Estimated by a model fitted to DFT

orthorhombic FeAl₆(100) on top of cubic LaMg₂(110) was studied in estimated r2SCAN+rVV10, where its work of separation per unit area equals 2.43 J/m^2. cubic VN(100) on top of orthorhombic Sr₃P₄(110) was studied in estimated r2SCAN+rVV10 (remark: this method failed a lab check: work of separation), where its work of separation per unit area equals 0.89 J/m^2. Within estimated r2SCAN+rVV10, orthorhombic LaRh(010) on top of fcc Ac(111) is found to have a work of separation per unit area of 1.41 J/m^2. Within estimated r2SCAN+rVV10, cubic CoAl(110) on top of trigonal SrMg₂N₂(10-11) (remark: this method failed a lab check: work of separation) is found to have a work of separation per unit area of 1.05 J/m^2. bcc Nb(111) on top of cubic ZrO₂(111) was studied in estimated r2SCAN+rVV10 (remark: this method failed a lab check: work of separation), where its work of separation per unit area equals 1.89 J/m^2. Within estimated r2SCAN+rVV10, P21/m ZrSe3(101) on P-3m1 SrMg2As2(0001) is found to have a work of separation per unit area of 0.49 J/m^2. fcc Au(111) on top of cubic SrPd₂(111) was studied in estimated r2SCAN+rVV10, where its work of separation per unit area equals 2.16 J/m^2. Within estimated r2SCAN+rVV10, P63/mmc TaS2(0001) on Fd-3m Ge(111) (remark: this method failed a lab check: work of separation) is found to have a work of separation per unit area of 1.05 J/m^2. Within estimated r2SCAN+rVV10, CuZn(110)/thortveitite-structured Y₂Si₂O₇(110) (remark: this method failed a lab check: a work of adhesion's change between two substrates) is found to have an interface separation energy of 0.85 J/m^2. perovskite YScO₃(100) on top of orthorhombic ZrGeTe₄(010) was studied in estimated r2SCAN+rVV10, where its work of separation per unit area equals 0.39 J/m^2. hexagonal Re(0001) on top of orthorhombic ZrTe₅(010) was studied in estimated r2SCAN+rVV10, where its work of separation per unit area equals 1.13 J/m^2. orthorhombic CsPbBr₃(010) on top of orthorhombic Sr₃As₄(010) was studied in estimated r2SCAN+rVV10, where its work of separation per unit area equals 0.91 J/m^2. Within estimated r2SCAN+rVV10, hexagonal YB₂(10-11) on top of L10 MnPt(101) is found to have a work of separation per unit area of 2.93 J/m^2. cementite-type Cr₃C(001) on top of SiO₂(100) (P4₁2₁2) was studied in estimated r2SCAN+rVV10 (remark: this method failed a lab check: work of separation), where its work of separation per unit area equals 3.17 J/m^2. tetragonal FeNi(100) on top of tetragonal Nb₅Si₃(100) was studied in estimated r2SCAN+rVV10, where its work of separation per unit area equals 4.24 J/m^2. α-Ga(100) on top of rhombohedral KErS₂(10-14) was studied in estimated r2SCAN+rVV10 (remark: this method failed a lab check: work of separation), where its work of separation per unit area equals 0.67 J/m^2. Within estimated r2SCAN+rVV10, hexagonal MnTe(0001) on top of α-Mg₃Sb₂(0001) is found to have a work of separation per unit area of 0.52 J/m^2. monoclinic Ni₃Sn₄(001) on top of tetragonal Hf₂Si(001) was studied in estimated r2SCAN+rVV10, where its work of separation per unit area equals 3.76 J/m^2. cubic TiN(100) on top of defect chalcopyrite ZnIn₂Te₄(100) was studied in estimated r2SCAN+rVV10 (remark: this method failed a lab check: work of separation), where its work of separation per unit area equals 0.57 J/m^2. cubic SrS(100) on top of rhombohedral KPrO₂(10-14) was studied in estimated r2SCAN+rVV10, where its work of separation per unit area equals 0.38 J/m^2. tetragonal HfSiS(001) on top of hexagonal NbSi₂(10-11) was studied in estimated r2SCAN+rVV10, where its work of separation per unit area equals 1.15 J/m^2. rhombohedral PdCoO₂(0001) on top of cubic SrPd₂(111) was studied in estimated r2SCAN+rVV10, where its work of separation per unit area equals 3.4 J/m^2. Within estimated r2SCAN+rVV10, Pm-3m ThRh3(100) on P42/mnm TaO2(110) is found to have a work of separation per unit area of 2.37 J/m^2. Within estimated r2SCAN+rVV10, Im-3m V(100) on Pm-3m RbGeI3(100) (remark: this method failed a lab check: work of separation) is found to have a work of separation per unit area of 1.58 J/m^2. Within estimated r2SCAN+rVV10, C2/m In2Si2O7(010) on Fm-3m RbBr(100) is found to have a work of separation per unit area of 0.8 J/m^2. cubic ZnS(110) on top of orthorhombic Cs₂S₃(010) was studied in estimated r2SCAN+rVV10, where its work of separation per unit area equals 0.2 J/m^2. Within estimated r2SCAN+rVV10, tetragonal Ir₃Si(101) on top of C15 ZrW₂(110) is found to have a work of separation per unit area of 5.66 J/m^2. Within estimated r2SCAN+rVV10, cubic Mo₃Ge(100) on top of tetragonal NbP(001) is found to have a work of separation per unit area of 5.09 J/m^2. Im-3m K(100) on Pnma LaGaO3(001) was studied in estimated r2SCAN+rVV10 (remark: this method failed a lab check: work of separation), where its work of separation per unit area equals 0.54 J/m^2. Cmcm NbB(010) on Pnma Fe3C(010) was studied in estimated r2SCAN+rVV10, where its work of separation per unit area equals 4.68 J/m^2. P4/mmm TiAlN2(001) [rock salt (100)] on P-4m2 InGaAs2(100) [zincblende (110)] was studied in estimated r2SCAN+rVV10 (remark: this method failed a lab check: work of separation), where its work of separation per unit area equals 1.42 J/m^2. Within estimated r2SCAN+rVV10, cubic YSb(100) on top of hexagonal LiO(10-12) (remark: this method failed a lab check: work of separation) is found to have a work of separation per unit area of 1.79 J/m^2.